Surrogate-model predictions

baddeleyite-type HfO2, complex of beryllium on the hafnium site and substitutional zirconium on the hafnium sublattice by estimated HSE06 => stabilization energy of the pair in Be_Hf(+2) + Zr_Hf(0) → Be_Hf–Zr_Hf(+2) 0.07 eV